compound & space group & system & functional & remark & result \\
\hline
SrCa2GeS4 & P3221, #154 & sulfur vacancy (V_{S}), in the growth that favours it most & ML-r2SCAN with HSE06 band edges & further charges may be stable & defect formation energy at mid-gap 2.2 eV \\
BaMgAsF & P4/nmm, #129 & substitutional oxygen on the fluorine site (O_{F}), in the growth that favours it most & ML-r2SCAN with HSE06 band edges & further charges may be stable & defect formation energy at mid-gap 1.2 eV \\
In4As3P & Pmm2, #25 & hydrogen interstitial (H_{i}) & an ML model of the study of a defect (r2SCAN+rVV10, against HSE06's band edges) & further charges may be stable & defect formation energy at mid-gap under the most favorable growth conditions 1.4 eV \\
iron ditelluride & Pnnm, #58 & substitutional mercury on the tellurium site (Hg_{Te}), in the growth that favours it most & ML-r2SCAN with HSE06 band edges & further charges may be stable & defect formation energy at mid-gap 2.0 eV \\
BaYO(BO3) & P3121, #152 & yttrium vacancy (V_{Y}), in the growth that favours it most & ML-r2SCAN with HSE06 band edges & further charges may be stable & defect formation energy at mid-gap 1.8 eV \\
Mg3Se2S & Cc & O on S's site, in the growth that favours it most & ML-r2SCAN+rVV10 with HSE06 band edges & further charges may be stable & defect formation energy at mid-gap 1.0 eV \\
Mo2W4S21 & Ima2, #46 & sulfur vacancy (V_{S}), in the growth that favours it most & ML-r2SCAN+rVV10 with HSE06 band edges & further charges may be stable & defect formation energy at mid-gap 0.5 eV \\
BiNb3O9 & Pnma, #62 & bismuth vacancy (V_{Bi}), in the growth that favours it most & ML-r2SCAN with HSE06 band edges & further charges may be stable & defect formation energy at mid-gap 1.9 eV \\